Estimates, from a fitted model

ML-estimated thermal conductivity κ [W m⁻¹ K⁻¹]
DyO3: 2.77
Sr3Al2As4: 1.90
SrNa1.97Li0.03O2: 4.87
Au1.4As0.6Se3: 0.96
Li3GaSb2: 3.84
Fe0.92Co0.08Se: 2.67
In2Ni3SnO4: 8.9
AlO3: 12.4